These calculated values have been blurred a little, so none is exact

wurtzite AlN, Zr atom occupying an Al site beside substitutional C on the N sublattice / approximate HSE06 / transition level for +1/0 relative to the VBM 0.71 eV
HfO2 [P21/c], La interstitial with charge +3, monoclinic / approximate r2SCAN (remark: In r2SCAN a form with the displaced host atom further from the guest, or the host further rearranged, lies up to 0.1 eV below the lowest compact form) / long-range migration barrier (along [1 1 0]) 2.04 eV